Surrogate-model predictions

Cmcm NbB(111) deposited on Fd-3m LaRh2(110) was studied in ML-estimated r2SCAN+rVV10, where its work of separation equals 4.53 J/m².
Within ML-estimated r2SCAN+rVV10, Cmcm Nb2B3(010) deposited on P63/mmc Mo2GaC(0001) is found to have a work of separation of 4.94 J/m².